Crystal; Method; Remark; Interfacial work of separation [J m⁻²]
VPtTe4 homobilayer; ML-r²SCAN+rVV10; this method failed a lab check; 0.39
TaTe2 homobilayer; ML-r²SCAN+rVV10; this method failed a lab check; 0.41
SiTe homobilayer; ML-r²SCAN+rVV10; this method failed a lab check; 0.30
bilayer VSe2Br2; ML-r²SCAN+rVV10; this method failed a lab check; 0.23
Sb2Se3 homobilayer; ML-r²SCAN+rVV10; this method failed a lab check; 0.30
TaSe2 homobilayer; ML-r²SCAN+rVV10; this method failed a lab check; 0.36
TcO(OH)2 homobilayer; ML-r²SCAN+rVV10; this method failed a lab check; 0.83
bilayer LuOI; ML-r²SCAN+rVV10; this method failed a lab check; 0.26
PtTeS homobilayer; ML-r²SCAN+rVV10; this method failed a lab check; 0.36
La2TeI2 homobilayer; ML-r²SCAN+rVV10; this method failed a lab check; 0.21
bilayer TaFe2I3; ML-r²SCAN+rVV10; this method failed a lab check; 0.28
TiNBr homobilayer; ML-r²SCAN+rVV10; this method failed a lab check; 0.25
HfGeSe homobilayer; ML-r²SCAN+rVV10; this method failed a lab check; 0.44
HfTeS4 homobilayer; ML-r²SCAN+rVV10; this method failed a lab check; 0.26
bilayer NiC4N2H8O4; ML-r²SCAN+rVV10; this method failed a lab check; 0.55
NbNi2Te2 homobilayer; ML-r²SCAN+rVV10; this method failed a lab check; 0.38